Estimated by a model fitted to DFT

hexagonal Nb$_{3}$Te$_{4}$ (10$\bar{1}$0) grown on monoclinic BiVO$_{4}$ (010) | ML-r2SCAN+rVV10 (remark: this method failed a lab check: work of separation) | work of separation per unit area: 1.3 J/m^2
cubic AlAs (110) grown on rhombohedral Ba$_{3}$As$_{2}$O$_{8}$ (01$\bar{1}$2) | ML-r2SCAN+rVV10 | work of separation per unit area: 1.4 J/m^2
orthorhombic PdSi (101) grown on cubic ZrRu (111) | ML-r2SCAN+rVV10 | work of separation per unit area: 4.1 J/m^2
P-6m2 WC(10-10) on Fm-3m Co(100) | ML-r2SCAN+rVV10 | work of separation per unit area: 5.1 J/m^2
bcc Mo (110) grown on wurtzite-stannite Cu$_{2}$MgSiSe$_{4}$ (010) | ML-r2SCAN+rVV10 (remark: this method failed a lab check: work of separation) | work of separation per unit area: 1.8 J/m^2
Pt$_{3}$Sn (111) on a MoN-terminated MoN (11$\bar{2}$0) substrate | ML-r2SCAN+rVV10 (remark: this method has passed no lab check, and failed one on pairs that react) | interface separation energy: 2.9 J/m^2
γ′-Cu$_{3}$Al (001) grown on Heusler Co$_{2}$FeSi (110) | ML-r2SCAN+rVV10 | work of separation per unit area: 3.3 J/m^2
C15 ScNi$_{2}$ (111) grown on tetragonal Hf$_{2}$Ge (101) | ML-r2SCAN+rVV10 | work of separation per unit area: 3.8 J/m^2
fcc Rh (111) grown on tetragonal Mn$_{2}$Au (001) | ML-r2SCAN+rVV10 | work of separation per unit area: 4.4 J/m^2
hexagonal Ta$_{2}$AlC (0001) grown on bcc Li (110) | ML-r2SCAN+rVV10 | work of separation per unit area: 2.5 J/m^2
orthorhombic TiGe$_{2}$ (010) grown on cubic NbRuSb (110) | ML-r2SCAN+rVV10 (remark: this method failed a lab check: work of separation) | work of separation per unit area: 2.7 J/m^2
hexagonal WN (0001) grown on orthorhombic BaAg$_{2}$ (112) | ML-r2SCAN+rVV10 | work of separation per unit area: 2.7 J/m^2
orthorhombic RuGa$_{2}$ (001) grown on cubic InP (111)B | ML-r2SCAN+rVV10 | work of separation per unit area: 1.9 J/m^2
TiO$_{2}$ (100) (P4$_{2}$/mnm) grown on rock-salt TmN (100) | ML-r2SCAN+rVV10 | work of separation per unit area: 0.7 J/m^2
Nb (110) on a Ti-terminated TiB$_{2}$ (0001) substrate | ML-r2SCAN+rVV10 (remark: this method has passed no lab check, and failed one on pairs that react) | interface separation energy: 4.9 J/m^2
Sr(001) on VSi-ended V3Si(001) (A15 structure) | ML-r2SCAN+rVV10 (remark: this method has passed no lab check, and failed one on pairs that react) | interface separation energy: 1.9 J/m^2